Surrogate-model predictions

Within ML-estimated HSE06, Nb in place of one Hf atom next to Zr at a Hf site in monoclinic HfO2 [P21/c] is found to have a binding energy (positive if they attract) (between neutral defects) of 0 eV.